Estimated by a model fitted to DFT

1. monoclinic ZrO2 (P21/c), Zn substituting for Zr paired with the Na interstitial at nearest-neighbour distance: ML-estimated HSE06 (remark: shallow levels aren't counted) position of the +1/0 level above the VBM 0.96 eV
2. diamond-cubic Ge, first-neighbour pair formed by one N atom in an interstitial position and one As atom in place of a host Ge atom: ML-HSE06 (remark: shallow levels aren't counted) +1/0 charge-state transition energy above the VBM 0.07 eV
3. BN (F-43m), tin in place of one boron atom next to a Na_i interstitial: ML-estimated HSE06 (remark: shallow levels aren't counted) transition level above valence band (+1/0) 4.16 eV
4. monoclinic HfO2, complex of a vacant O site and interstitial N: ML-estimated HSE06 (remark: shallow levels aren't counted) location of ε(+3/+1) above the valence band edge 1.59 eV
5. rock-salt MgO, As in place of one O atom next to B in place of one Mg atom: surrogate HSE06 (remark: shallow levels aren't counted) transition level above valence band (+4/+2) 1.24 eV
6. wurtzite ZnO (P63mc), S-on-O substitution next to the Ca-on-Zn substitution: estimated HSE06 (remark: shallow levels aren't counted) energy of the +2/0 transition above the valence band top 0.27 eV
7. beta-Si3N4 (P63/m), As_N-V_N complex: ML-HSE06 (remark: shallow levels aren't counted) thermodynamic charge transition level (+1/0) from the valence band 2.58 eV
8. C-type Sc2O3, Te_O-Zr_Sc pair: surrogate HSE06 (remark: shallow levels aren't counted) ε(+5/+3) above the valence band maximum 0.7 eV
9. α-Al2O3, extra O atom between lattice sites and C substituting for O side by side: ML-estimated HSE06 (remark: shallow levels aren't counted) transition level above valence band (+4/+3) 1.75 eV
10. zinc-blende SiGe (F-43m), C on the Ge site next to the Si vacancy, an ordered alloy: estimated HSE06 (remark: shallow levels aren't counted) 0/-1 thermodynamic level (from VBM) 0.39 eV
11. zinc-blende InP, 1NN complex of Ga substituting for P with one Si atom in place of a host P atom: surrogate HSE06 (remark: shallow levels aren't counted) ε(0/-1) above the valence band maximum 0.82 eV
12. rutile SnO2, nearest-neighbour configuration of Si at a site normally held by O and Cr at an interstitial site: ML-HSE06 (remark: shallow levels aren't counted) thermodynamic +1/0 level above the valence band 2.42 eV
13. hexagonal GaN, Cl in place of one N atom next to a Ni_i interstitial: ML-predicted HSE06 (remark: shallow levels aren't counted) ε(+3/+2) referenced to the valence band edge 0.62 eV
14. β-Ga2O3 (C2/m), first-neighbour pair formed by Li at a site normally held by Ga and the V_Ga defect: surrogate HSE06 (remark: shallow levels aren't counted) thermodynamic charge transition level (-2/-3) from the valence band 2.31 eV
15. HfZrO4 (Pc), one S atom in place of a host O atom immediately neighbouring one Al atom in place of a host Zr atom, an ordered alloy: estimated HSE06 (remark: shallow levels aren't counted) transition level above valence band (+3/+1) 2.11 eV
16. Cu2O (Pn-3m), V_Cu defect next to a single Cr interstitial: surrogate HSE06 (remark: shallow levels aren't counted) transition level above valence band (+1/0) 1.54 eV
17. orthorhombic Si2N2O, I_N-Sr_Si complex: ML-estimated HSE06 (remark: shallow levels aren't counted) thermodynamic +2/+1 level above the valence band 1.04 eV
18. zinc-blende GaAs, Mn_Ga substitutional defect in the first coordination shell of Li occupying one Ga site: ML-predicted HSE06 (remark: shallow levels aren't counted) position of the 0/-1 level above the VBM 0.21 eV
19. 4H-SiC, Cu interstitial beside a Sc atom occupying a Si site: ML-estimated HSE06 (remark: shallow levels aren't counted) ε(+1/0) referenced to the valence band edge 0.19 eV
20. alpha-quartz SiO2 (P3221), beryllium at a silicon site paired with interstitial beryllium: ML-estimated HSE06 (remark: shallow levels aren't counted) +1/0 thermodynamic level (from VBM) 2.42 eV
21. cubic Y2O3 (Ia-3), complex of substitutional N on the O sublattice and an extra, interstitial Mn atom: surrogate HSE06 (remark: shallow levels aren't counted) energy of the +4/+3 transition above the valence band top 0.86 eV
22. c-Si, complex of Ge on the Si sublattice and one Cl atom in an interstitial position at nearest-neighbour separation: ML-estimated HSE06 (remark: shallow levels aren't counted) energy of the +1/0 transition above the valence band top 1.07 eV
23. hexagonal La2O3, complex of substitutional copper on the lanthanum sublattice and lithium on the lanthanum site: ML-HSE06 (remark: shallow levels aren't counted) energy of the -3/-4 transition above the valence band top 2.2 eV
24. rutile GeO2 (P42/mnm), Ag on Ge's site next to Ga on Ge's site: ML-HSE06 (remark: shallow levels aren't counted) (-1/-2) level measured from the valence band maximum 1.36 eV
25. C (Fd-3m), complex of Al in place of one C atom and Bi in place of one C atom: ML-estimated HSE06 (remark: shallow levels aren't counted) E(-1/-2) − E_VBM 4.81 eV
26. zinc-blende CdTe, Ca_Cd-F_i complex: ML-predicted HSE06 (remark: shallow levels aren't counted) E(+1/-1) − E_VBM 0.21 eV
27. ZrSiO4 (I41/amd), Sn on Si's site next to Y on Zr's site: ML-estimated HSE06 (remark: shallow levels aren't counted) thermodynamic charge transition level (0/-1) from the valence band 0.44 eV
28. wurtzite AlN (P63mc), potassium atom occupying an aluminum site paired with a niobium atom occupying an aluminum site: ML-HSE06 (remark: shallow levels aren't counted) ε(+2/+1) referenced to the valence band edge 0.81 eV
29. zinc-blende ZnS, nearest-neighbour pair of substitutional Nb on the Zn site and the Zn monovacancy: ML-predicted HSE06 (remark: shallow levels aren't counted) location of ε(+1/-1) above the valence band edge 0.58 eV
30. cubic GaSb, C on Ga's site next to interstitial Li: surrogate HSE06 (remark: shallow levels aren't counted) transition level above valence band (+2/0) 0.26 eV
31. InGaZnO4 (P2/m), 1NN complex of Zr substituting for Zn with substitutional Si on the Zn site, an ordered alloy: ML-predicted HSE06 (remark: shallow levels aren't counted) transition level for +4/+2 relative to the VBM 2.84 eV
32. anatase TiO2, Ca in place of one Ti atom paired with Mn substituting for Ti: surrogate HSE06 (remark: shallow levels aren't counted) (0/-1) level measured from the valence band maximum 1.29 eV